Estimated by a model fitted to DFT

{"compound": "monoclinic hafnium dioxide", "space_group": "P21/c", "system": "W on the Hf site complexed with B on the Hf site", "method": "ML-HSE06", "remark": "shallow levels aren't counted", "(2−/3−) level relative to the valence band maximum [eV]": 5.25}